| Compound | Space group | System | Method | Remark | Result |
|---|---|---|---|---|---|
| Bi5GaSi6O21 | P6_3/m | - | ML-DFT (r2SCAN) | - | shear modulus 51 GPa |
| amorphous Hf–Al–Zr–O (24 at.% Hf, 5.8 at.% Al, 4.5 at.% Zr and 65.7 at.% O) | - | - | ML-DFT (r2SCAN) | a learned potential made the glass | static dielectric constant 18.3 |
| Al5O6(BO3) | Cmc21 | - | ML-DFT (r2SCAN) | - | hole mass 11.3 m_e |
| a-ScO1.29N0.14/Ge stack | - | - | ML-r2SCAN with hybrid band edges | a learned potential made the glass; this method failed a lab check | electron barrier 2.35 eV |
| AcRhO3 | Pnma | La_Ac, optimal growth conditions for forming the defect | ML-r2SCAN with HSE06 band edges | further charges may be stable | formation energy with Fermi level in mid gap 0.04 eV |
| Sc5Sn3 on AlP(001) | - | - | ML-r2SCAN with HSE06 band edges | this method failed a lab check | electron barrier 0.32 eV |
| Be(0001) on B-ended HfB2(0001) (aluminium diboride structure) | - | - | ML-r2SCAN+rVV10 | this method failed a lab check | work of separation 3.82 J/m² |
| Bi (0001)–ThH2-type Pt2Si (101) interface | - | - | ML-r2SCAN+rVV10 | this method failed a lab check | work of separation 1.23 J/m² |
| K0.5Na0.5TaO3/Ba0.5Pb0.5SnO3 on CaSnO3(001) | - | - | an ML model of a dielectric-dependent hybrid+SOC | this method failed a lab check | electron barrier from the first layer into the second -0.44 eV |
| amorphous GeAsSe (atomic ratio Ge:As:Se = 22:54:24) | - | - | ML-r2SCAN+rVV10 | a learned potential made the glass | density 4.72 g/cm³ |
| amorphous ZrMoN (atomic ratio Zr:Mo:N = 84:4:12) | - | - | ML-DFT (r2SCAN) | a learned potential made the glass | formation energy -0.30 eV/atom |
| Pt3Sn (111)–orthorhombic perovskite-type LaInO3 (001) interface | - | - | ML-r2SCAN+rVV10 with HSE06 band edges | - | electron barrier 2.09 eV |
| BaAsSe3 | P2_1/c | Br_Se, optimal growth conditions for forming the defect | ML-r2SCAN+rVV10 with HSE06 band edges | further charges may be stable | formation energy with Fermi level in mid gap 1.23 eV |
| Al3Sn2F17 | P-1 | - | ML-DFT (r2SCAN) | - | hole mass 18.0 m_e |
| Ge/Si1−xGex (x = 0.21875) heterostructure, (110) orientation, at the in-plane lattice constant of Ge | - | - | ML-HSE06+SOC | this method failed a lab check | electron barrier from the first layer into the second -0.33 eV |
| RaY2Ce3O10 | P2_1/m | absolute temperature 300 K | ML-DFT (r2SCAN) | - | isotopically pure lattice thermal conductivity 2.89 W/(m K) |
| TiN (100)/ε-GaSe (0001) interface | - | - | ML-r2SCAN+rVV10 with HSE06 band edges | this method failed a lab check | electron barrier 0.00 eV |
| a-Ti0.8P0.2O2.1/Ge stack | - | - | ML-r2SCAN with hybrid band edges | a learned potential made the glass; this method failed a lab check | electron barrier 1.39 eV |
| Mg2BiN | Imma | - | ML-optB86b-vdW | - | formation energy -0.51 eV per atom |
| HfS3(130) surface | Cmcm | from the bulk band edges | ML-r2SCAN+rVV10 | - | ionization potential 5.91 eV |
| PmTaO4 | I222 | - | ML-r2SCAN, quasi-harmonic to first order | - | mean linear thermal expansion at 300 K by r2SCAN 9.3 10⁻⁶/K |
| ZnAlCrO4(110) surface | Imma | from the bulk band edges | ML-r2SCAN+U | - | ionization potential 5.81 eV |
| Ra3ZnO4 | R-3c | - | ML-DFT (r2SCAN) | - | static dielectric constant 23.1 |
| largely disordered Al3W deposited on a-ZrO2, with 4.5 interfacial O atoms per nm² | - | - | ML-DFT (r2SCAN) | a learned potential made the glass; this method failed a lab check | effective work function 3.66 eV |
| Sr3Ag2Fe2O5Se2 | I4/mmm | - | ML-r2SCAN and PBEsol+U | - | electronic permittivity 7.52 |
| amorphous Zr–Ta–Hf–O (12 at.% Zr, 10.4 at.% Ta, 9.2 at.% Hf and 68.4 at.% O) | - | - | ML-r2SCAN+rVV10 | a learned potential made the glass | Young's modulus 125 GPa |
| amorphous Ga–Y–O–N (25.2 at.% Ga, 19 at.% Y, 34.6 at.% O and 21.2 at.% N) | - | - | ML-DFT (r2SCAN) | a learned potential made the glass | estimated gap with tail states 2.68 eV |
| LaCoGe3(100) surface | I4mm | - | ML-RPBE | - | adsorption energy of O by RPBE -0.74 eV |
| amorphous Si–Zr–P–O (24.9 at.% Si, 4.6 at.% Zr, 3.3 at.% P and 67.2 at.% O) | - | - | ML-r2SCAN+rVV10 | a learned potential made the glass | formation energy -2.98 eV/atom |
| Au (110)/monolayer ZrS3 | - | - | ML-r2SCAN+rVV10 with HSE06 band edges | this method failed a lab check | electron barrier 0.11 eV |
| TiMo3B8 | P6/mmm | - | ML-DFT (r2SCAN) | - | plasma frequency 6.34 eV |
| a-La0.7B0.3O1.09N0.27/GaN stack | - | - | ML-r2SCAN with hybrid band edges | a learned potential made the glass; this method failed a lab check | electron barrier 1.61 eV |